{"compound": "Ag2ZnSiS4", "space_group": "I-42m", "method": "ML-DFT-r2SCAN", "electronic polarisability [Å³ per formula unit]": 24.4}
{"compound": "Na2CoOF5", "space_group": "Cmcm", "method": "ML-DFT-HSE06", "electronic polarisability [Å³ per formula unit]": 8.1}
{"compound": "SrCr(SO4)2", "space_group": "P-3", "method": "ML-DFT-HSE06", "electronic polarisability [Å³ per formula unit]": 13.6}
{"compound": "Cu3 F2 H6 Ni1 O6", "space_group": "R3̄m", "method": "ML-DFT-HSE06", "electronic polarisability [Å³ per formula unit]": 16.3}
{"compound": "Al1 Bi1 O4 Sn1", "space_group": "Pnma", "method": "ML-DFT-r2SCAN", "electronic polarisability [Å³ per formula unit]": 14.5}
{"compound": "TlYMo2O8", "space_group": "P-3m1", "method": "ML-DFT-HSE06", "electronic polarisability [Å³ per formula unit]": 23.0}
{"compound": "NaEr3SiS7", "space_group": "P63", "method": "ML-DFT-HSE06", "electronic polarisability [Å³ per formula unit]": 37.1}
{"compound": "Cu1 Mn2 O8 P2", "space_group": "P1̄", "method": "ML-r2SCAN and HSE06", "electronic polarisability [Å³ per formula unit]": 15.3}
{"compound": "C2 K1 O6 Tl1", "space_group": "C2/c", "method": "ML-DFT-HSE06", "electronic polarisability [Å³ per formula unit]": 12.2}
{"compound": "Ag1 In5 S8", "space_group": "P6₁", "method": "ML-DFT-HSE06", "electronic polarisability [Å³ per formula unit]": 52.0}
{"compound": "Co1 O3 Sb1", "space_group": "R3̄", "method": "ML-r2SCAN+U and HSE06", "electronic polarisability [Å³ per formula unit]": 8.1}
{"compound": "Ge6 K2 O15 Ti1", "space_group": "P1̄", "method": "ML-DFT-HSE06", "electronic polarisability [Å³ per formula unit]": 32.4}